Neural-network predictions for known or invented materials

Crystal	Theory	Remark	Unrelaxed work of separation [J/m²]
HfO$_{2}$ with a crystalline Ta$_{3}$CuN$_{4}$ metal gate, with 2 O/nm² at the interface	ML-DFT (r2SCAN)	a learned potential made the glass	2.72